compound & symmetry & system & theory & remark & result \\
\hline
CsCa4PCl7 & Immm, No. 71 & - & ML-r²SCAN+rVV10 & - & hole mass 6.0 m_e \\
TiSe2/ML BiOCl contact & - & - & ML-r²SCAN+rVV10 with HSE06 band edges & this method failed a lab check & electron barrier 0.79 eV \\
Y9In4Ga8Au12 & P-3m1, No. 164 & neutral vacant gallium site (Va_{Ga}), Ga-rich & ML-r2SCAN meta-GGA & - & formation energy 1.58 eV \\
MnVFe2Cu2Mo2 & Amm2, No. 38 & - & ML-r2SCAN meta-GGA & - & shear modulus 74 GPa \\
AgAl5S8 & P-4, No. 81 & - & ML-HSE06 hybrid DFT & - & estimated band gap 3.20 eV \\
Na3Sr2PaSe6 & C2/m, No. 12 & - & ML-r²SCAN+rVV10 & - & estimated band gap 1.96 eV \\
Na7Pb9AuS13 & Cmcm, No. 63 & at 300 K & ML-r²SCAN+rVV10 & - & isotopically pure lattice thermal conductivity 0.78 W/(m K) \\
C4H12N10O8 & P1, No. 1 & - & ML-r²SCAN+rVV10 & - & estimated band gap 2.32 eV \\
Fd-3m ZnFe2O4(111) on R-3c Al2O3(01-12) & - & - & ML-r²SCAN+rVV10 with HSE06 band edges & - & valence offset (film less substrate) 1.17 eV \\
Ca3Ag2Al9 & Immm & - & ML-r2SCAN meta-GGA & - & plasma frequency 3.90 eV \\
Lu12Ta3MoO28 & P1, No. 1 & - & ML-HSE06 hybrid DFT & - & estimated band gap 2.14 eV \\
Ba2FeMo2O8(OH) & P21/m, No. 11 & - & ML-r²SCAN+U & - & bulk modulus 72 GPa \\
La3Cu3Bi4 & I-43d & interstitial H & an ML model of the study of a defect (r²SCAN+rVV10, against HSE06's band edges) & further charges may be stable & defect's formation energy in mid-gap, under the growth that favours it 1.35 eV \\
Rb4DyB3O8 & I-42d, No. 122 & - & ML-r2SCAN meta-GGA & - & electron effective mass 0.54 m_e \\
YGe deposited on AlGaN2(10-10) & - & - & ML-r²SCAN with HSE06 band edges & this method failed a lab check & electron barrier 1.79 eV \\
amorphous As17Sb7S39Se37 & - & - & ML-r²SCAN+rVV10 & a learned potential made the glass & density 3.67 g/cm³ \\